Surrogate-model predictions

Task: estimate the estimated HSE06 result for lithium in place of one beryllium atom next to silicon at an oxygen site in wurtzite BeO (P63mc).
Answer: charge-conserving binding energy for Li_Be(-1) + Si_O(+4) → Li_Be–Si_O(+3) 3.83 eV

Q: What does surrogate HSE06 give for the Ag-on-Si substitution and substitutional Hf on the Si site side by side in β-Si3N4?
A: The energy lowering upon pairing, Ag_Si(-1) + Hf_Si(0) → Ag_Si–Hf_Si(-1) is 0.51 eV.

Q: What does ML-estimated HSE06 give for the Cr interstitial paired with Sc occupying one Mg site at nearest-neighbour distance in rock-salt MgO?
A: The association energy for Sc_Mg(0) + Cr_i(0) + e⁻ → Sc_Mg–Cr_i(-1) is 0.91 eV.

Q: What does ML-HSE06 give for the C-on-Ga substitution adjacent to N at a site normally held by P in cubic GaP?
A: The binding energy with pair and constituents neutral is 0.56 eV.

Q: What does ML-predicted HSE06 give for selenium in place of one oxygen atom paired with interstitial iron in α-Al2O3 (R-3c)?
A: The binding energy (positive if they attract) (between neutral defects) is 0.38 eV.

Q: What does estimated HSE06 give for the Ti_La-W_La complex in hexagonal La2O3?
A: The binding energy at E_F = mid-gap is 0.31 eV.

Task: estimate the estimated HSE06 result for a nearest-neighbor pair of a copper interstitial and carbon at a silicon site in 4H-SiC.
Answer: binding energy evaluated at the conduction band's bottom 1.47 eV

Q: What does surrogate HSE06 give for I on O's site next to Zn on Zr's site in zircon-type ZrSiO4?
A: The complex binding energy, I_O(+1) + Zn_Zr(-1) → I_O–Zn_Zr(0) is 2.12 eV.

Task: estimate the ML-HSE06 result for substitutional Sb on the Si site paired with the Na_i defect at nearest-neighbour distance in α-quartz SiO2 (P3221).
Answer: binding energy with pair and constituents neutral 4.31 eV

Task: estimate the ML-HSE06 result for the P_O substitutional defect and an interstitial O atom on neighbouring sites in polar orthorhombic HfO2.
Answer: Fermi-level-dependent binding energy at the conduction band's bottom 0.26 eV

Q: What does ML-estimated HSE06 give for a nearest-neighbor pair of a Li atom occupying a Si site and an Al_Si substitution in orthorhombic Si2N2O?
A: The binding energy (positive if they attract) (between neutral defects) is 1.21 eV.

Task: estimate the ML-HSE06 result for a tantalum atom occupying an indium site paired with an O_i interstitial in In0.5Ga0.5As, with In and Ga in alternate (001) planes (the real alloy is mostly random).
Answer: pair binding energy (Ta_In(0) + O_i(0) → Ta_In–O_i(0)) 0.38 eV

Q: What does surrogate HSE06 give for the Ta-on-Zr substitution next to W at a site normally held by Zr in monoclinic ZrO2?
A: The binding energy (positive if they attract) (Ta_Zr(+1) + W_Zr(+1) → Ta_Zr–W_Zr(+2)) is -0.08 eV.

Task: estimate the ML-HSE06 result for the nearest-neighbour configuration of the Si_S substitutional defect and the Nb-on-Mo substitution in 2H-MoS2 (P63/mmc).
Answer: binding energy for E_F pinned at the conduction band's bottom -0.85 eV

Q: What does estimated HSE06 give for interstitial Mn next to S substituting for As in zinc-blende GaAs?
A: The binding energy (positive if they attract) (between neutral defects) is 0.3 eV.

Q: What does ML-predicted HSE06 give for a single P atom replacing N directly beside Be occupying one Al site in wurtzite AlN?
A: The binding energy (positive if they attract) (Be_Al(0) + P_N(+2) → Be_Al–P_N(+2)) is 2.26 eV.

Task: estimate the surrogate HSE06 result for the C interstitial directly beside Sc occupying one Ti site in anatase TiO2.
Answer: binding energy of the complex formed via Sc_Ti(-1) + C_i(+2) → Sc_Ti–C_i(+1) 0.48 eV

Task: estimate the estimated HSE06 result for substitutional titanium on the tungsten sublattice beside carbon in place of one sulfur atom in 2H-WS2.
Answer: neutral complex dissociation energy 0.3 eV

Task: estimate the estimated HSE06 result for one Cl atom in place of a host N atom in the first coordination shell of a vacancy left by a missing Ga atom in wurtzite GaN (P63mc).
Answer: binding energy (positive if they attract) (Cl_N(+2) + v_Ga(-3) → Cl_N–v_Ga(-1)) 4.7 eV

Task: estimate the ML-HSE06 result for As on Sb's site next to Zr on Ga's site in zinc-blende GaSb.
Answer: binding energy with pair and constituents neutral 0.12 eV

Task: estimate the ML-predicted HSE06 result for a complex of Sn on the B sublattice and substitutional Zr on the B site at nearest-neighbour separation in BN (F-43m).
Answer: binding energy at E_F = the conduction band's bottom 1.29 eV

Q: What does ML-HSE06 give for Y on Ga's site next to interstitial Li in beta-Ga2O3?
A: The neutral complex dissociation energy is 0.07 eV.

Q: What does ML-predicted HSE06 give for a complex of N in place of one C atom and interstitial Co in C (Fd-3m)?
A: The binding energy for all-neutral constituents is 2.88 eV.

Task: estimate the ML-estimated HSE06 result for a C atom occupying a Ge site paired with Cr substituting for Ge in diamond-cubic Ge (Fd-3m).
Answer: pair binding energy (C_Ge(0) + Cr_Ge(0) → C_Ge–Cr_Ge(0)) 0.29 eV